Values estimated by a neural network for possibly hypothetical materials.

## monolayer GaSe on NiAl(110)
ML-r2SCAN+rVV10 results
ideal work of separation (unrelaxed): 0.32 J/m^2

## monolayer MoSi2N4 on Co(10-10)
ML-r2SCAN+rVV10 with HSE06 band edges results
remark: this method failed a lab check
n-type SBH: 0.05 eV

## Tb4Zn4CoNi3 (Pnma)
ML-r²SCAN results
r2SCAN plasma frequency: 2.45 eV

## 2L-CeTeBr
ML-r2SCAN+rVV10 results
remark: this method failed a lab check
work of adhesion (Wad): 0.266 J/m^2

## amorphous Mg57Al23Ta20 oxide
ML-r²SCAN results
remark: a learned potential made the glass
energy of formation: -2.95 eV/atom

## tetragonal BaS3(100)/tetragonal SrWO4(001)
ML-r2SCAN+rVV10 results
remark: this method failed a lab check
ideal work of separation (W_sep): 0.57 J/m^2

## amorphous (Ti0.48Zr0.36Si0.16)O2
ML-r²SCAN results
remark: a learned potential made the glass
static dielectric constant ε0: 20.6

## orthorhombic Sc14Cu21Te3W2 (Imm2), (010) surface
ML-r²SCAN results
specific surface energy: 1.11 J/m^2

## Sc2MgN (R-3m), (10-17) surface
ML-r²SCAN results
specific surface energy: 1.19 J/m^2

## tetragonal AlGaAs2(100) [zincblende (110)]/cubic CrN(100)
ML-r2SCAN+rVV10 results
remark: this method failed a lab check
ideal work of separation (W_sep): 0.97 J/m^2

## orthorhombic YAuSnSeS2 (Cmcm)
ML-r2SCAN+rVV10 results
valence-band hole effective mass: 0.42 m_e

## cubic SrS(100)/cubic MgSe(100)
ML-r2SCAN+rVV10 with HSE06 band edges results
band offset VBM(SrS) − VBM(MgSe): -0.71 eV

## YIr2/InGaP2(001) Schottky junction
ML-r2SCAN with HSE06 band edges results
remark: this method failed a lab check
n-type SBH: 0.56 eV

## trigonal FeNiAg6O8 (P3m1)
ML-r2SCAN+U results
ΔEf: -0.56 eV/atom

## Sn2SiSe6 (Ibam)
ML-r²SCAN results
electronic dielectric permittivity εel (r2SCAN meta-GGA): 6.15

## monoclinic Rb2Ti6O13 (C2/m)
ML-r²SCAN results
low-frequency dielectric constant: 31.1